crystal; theory; remark; φBn [eV]
interface between Hf5Si3 and F-terminated diamond(110); ML-r2SCAN with HSE06 band edges; this method failed a lab check; 0.69
VAu2 on AlGaN2(10-10); ML-r2SCAN with HSE06 band edges; this method failed a lab check; 1.68
RhAs on Si(110); ML-r2SCAN with HSE06 band edges; this method failed a lab check; 0.60
Pt5Ga3 on Si(110); ML-r2SCAN with HSE06 band edges; this method failed a lab check; 0.70
interface between TiC and BAs(001); ML-r2SCAN with HSE06 band edges; this method failed a lab check; 0.93
interface between Hf3Si2 and β-Ga2O3(010); ML-r2SCAN with HSE06 band edges; this method failed a lab check; 0.12
interface between FeNi3 and AlGaN2(10-10); ML-r2SCAN with HSE06 band edges; this method failed a lab check; 2.15
interface between GdB2 and Ga2AsSb(001); ML-r2SCAN with HSE06 band edges; "this method failed a lab check; 4f levels left out"; -0.05
interface between Mg and β-Ga2O3(001); ML-r2SCAN with HSE06 band edges; this method failed a lab check; -0.15
interface between V3Si and 4H-SiC(0001); ML-r2SCAN with HSE06 band edges; this method failed a lab check; 0.93
ScRh3 on CdZnTe2(110); ML-r2SCAN with HSE06 band edges; this method failed a lab check; 0.40
interface between TaRh3 and AlN(0001); ML-r2SCAN with HSE06 band edges; this method failed a lab check; 3.25